Learned estimates of DFT results.

1. Al0.125Ga0.875As0.625P0.375–In0.3125Al0.5625Ga0.125P heterointerface on Al0.8125Ga0.1875P(001): ML-HSE06 + SOC (remark: this method failed a lab check) hole barrier from the first layer into the second 0.6 eV
2. Hg0.1875Mg0.8125S0.3125Se0.6875–In0.875Ga0.125As0.6875P0.3125 heterointerface on CdS0.6875Te0.3125(001): ML-HSE06 + SOC (remark: this method failed a lab check) hole barrier from the first layer into the second -1.2 eV